Estimated by a model fitted to DFT

compound; system; method; result
β-SiC; defect pair of Ge replacing Si and O replacing C; estimated DFT-HSE06; binding energy Eb for Fermi level at the valence band maximum (positive means attraction) 0.1 eV
polar orthorhombic HfO₂; migration of the Co interstitial, singly positive; estimated DFT-HSE06; migration barrier 2.25 eV